## GeO<sub>2</sub> (100) [P4<sub>2</sub>/mnm]/GeO<sub>2</sub> (110) [P4<sub>2</sub>/mnm] heterostructure
ML-r²SCAN+rVV10 with HSE06 band edges results
VBO (film relative to the substrate): -0.2 eV

## BaSrMgAsSb (Cmc2<sub>1</sub>, no. 36)
ML-r²SCAN+rVV10 results
remark: without LO-TO splitting
maximum zone-center phonon frequency (no LO-TO splitting): 249 1/cm

## CeNiV2O8 (P-3m1)
ML-HSE06 results
predicted E<sub>gap</sub>: 2.9 eV

## Rb<sub>3</sub>Ba<sub>2</sub>Cd<sub>3</sub>Ge<sub>5</sub>P<sub>10</sub> (P6<sub>3</sub>mc, no. 186)
ML-r2SCAN results
heat of formation: -0.5 eV/atom

## Li2SeI4 (P21)
ML-r²SCAN+rVV10 results
m<sub>e</sub>*: 1.0 m₀

## ZnAl<sub>2</sub>SiP<sub>4</sub> (I-42m, no. 121)
ML-HSE06 results
predicted E<sub>gap</sub>: 2.2 eV

## ScAg2Au8 (C2/m), (110) surface
ML-r2SCAN results
work function φ: 4.8 eV

## Ag2CdSnSe3S (Cm), interstitial H
ML-HSE06 results
remark: further charges may be stable
ε(+1/0) − E<sub>v</sub>: 0.8 eV